Estimates, from a fitted model

ML-estimated low-frequency dielectric constant of Na3Mn5Mo2O20 at 300 K: 8.5